Neural-network predictions for materials that may not exist (not calculations):

Ge1 Li2 Mg1 O4 (Pc) / ML-r²SCAN / ε_inf 2.80
Br3 Cl16 Li1 Rb4 Sn8 Te1 (P1) / ML-HSEsol / ε_inf 3.96